Cu(001)/NaF(110) (rock salt structure) stack by ML-r2SCAN+rVV10 with HSE06 band edges -> φ_Bn 3.4 eV
CuZn(110)/SrMoO4(001) (scheelite structure) stack by ML-r2SCAN+rVV10 with HSE06 band edges -> φ_Bn 0.9 eV
Cu(001)/BeO(11−20) (wurtzite structure) stack by ML-r2SCAN+rVV10 with HSE06 band edges -> φ_Bn 5.0 eV
Ga(010) on SrMoO4(112) (scheelite structure) by ML-r2SCAN+rVV10 with HSE06 band edges -> φ_Bn 0.9 eV
Re(0001)/CaCO3(10−14) (calcite structure) stack by ML-r2SCAN+rVV10 with HSE06 band edges -> φ_Bn 3.4 eV
Sn(100)/Li3PO4(010) (lithiophosphate structure) stack by ML-r2SCAN+rVV10 with HSE06 band edges -> φ_Bn 4.6 eV
Pd(111)/CaWO4(112) (scheelite structure) stack by ML-r2SCAN+rVV10 with HSE06 band edges -> φ_Bn 2.0 eV
Fe(110)/Sr-terminated SrZrO3(101) (orthorhombic perovskite structure) stack by ML-r2SCAN+rVV10 with HSE06 band edges -> φ_Bn 1.3 eV
Tl(0001)/YPO4(100) (zircon structure) stack by ML-r2SCAN+rVV10 with HSE06 band edges -> φ_Bn 3.1 eV
Al(111)/BaSO4(001) (baryte structure) stack by ML-r2SCAN+rVV10 with HSE06 band edges -> φ_Bn 3.2 eV
Bi(0001) on LiCl(110) (rock salt structure) by ML-r2SCAN+rVV10 with HSE06 band edges -> φ_Bn 4.1 eV
Bi(0001) on LiAlO2(100) (γ-LiAlO2 structure) by ML-r2SCAN+rVV10 with HSE06 band edges -> φ_Bn 2.8 eV
Cu(001)/La2O3(0001) (A-type sesquioxide structure) stack by ML-r2SCAN+rVV10 with HSE06 band edges -> φ_Bn 2.0 eV
Tl(0001)/Y2SiO5(001) (X2 oxyorthosilicate structure) stack by ML-r2SCAN+rVV10 with HSE06 band edges -> φ_Bn 3.0 eV
La(001)/Hf-terminated SrHfO3(010) (orthorhombic perovskite structure) stack by ML-r2SCAN+rVV10 with HSE06 band edges -> φ_Bn 0.9 eV
Ta(110)/LiGaO2(010) (β-NaFeO2 structure) stack by ML-r2SCAN+rVV10 with HSE06 band edges -> φ_Bn 0.9 eV
Pt(001)/MgAl2O4(001) (spinel structure) stack by ML-r2SCAN+rVV10 with HSE06 band edges -> φ_Bn 4.0 eV
Pb(111)/CaTiO3(001) (orthorhombic perovskite structure) stack by ML-r2SCAN+rVV10 with HSE06 band edges -> φ_Bn 0.3 eV
Cu3Au(111)/MoO3(100) (molybdite structure) stack by ML-r2SCAN+rVV10 with HSE06 band edges -> φ_Bn 0.4 eV
Rh(001) on ZrO2(110) (polar orthorhombic hafnia structure) by ML-r2SCAN+rVV10 with HSE06 band edges -> φ_Bn 2.6 eV
Ir(001)/YAlO3(010) (orthorhombic perovskite structure) stack by ML-r2SCAN+rVV10 with HSE06 band edges -> φ_Bn 4.3 eV
In(101)/BaWO4(101) (scheelite structure) stack by ML-r2SCAN+rVV10 with HSE06 band edges -> φ_Bn 2.2 eV
Os(0001)/SiO2(110) (rutile structure) stack by ML-r2SCAN+rVV10 with HSE06 band edges -> φ_Bn 3.9 eV